Machine-learning estimates for possibly hypothetical materials:

With ML-r2SCAN+rVV10, we obtain for RbBiZn2F8 (P21/m) a predicted Eg^dir of 5.0 eV.
With ML-r²SCAN, we obtain for Sn₂PbV₂O₈ (R3m, #160) a predicted Eg^dir of 1.8 eV.
With ML-HSE, we obtain for Ga₂MoO₆ (P2₁/c, #14) a predicted Eg^dir of 3.0 eV.
With ML-r2SCAN+rVV10, we obtain for Ba₃Sb₂P₄ (P2₁/c, #14) a predicted Eg^dir of 1.0 eV.
With ML-r²SCAN, we obtain for BaInF₆ (P2/c, #13) a predicted Eg^dir of 1.3 eV.
Calculations on La2CuAlO6 (P21/c) with ML-r²SCAN yield a predicted Eg^dir of 1.2 eV.
With ML-r2SCAN+rVV10, we obtain for ErYTe₃ (Pnma, #62) (remark: 4f levels left out) a predicted Eg^dir of 0.9 eV.
Calculations on Ag12H8Br2N2O2 (P21/c) with ML-HSE yield a predicted Eg^dir of 1.6 eV.
Calculations on SeO₂Cl₂ (P2₁/c, #14) with ML-r2SCAN+D4 yield a predicted Eg^dir of 3.3 eV.
With ML-r2SCAN+rVV10, we obtain for Cs₆RbInGePb₉ (Pc, #7) a predicted Eg^dir of 0.9 eV.
Calculations on Sn₂OBrF (Cmme, #67) with ML-HSE yield a predicted Eg^dir of 2.7 eV.
Calculations on La₂W₂O₇ (I4₁/a, #88) with ML-r2SCAN+U yield a predicted Eg^dir of 1.3 eV.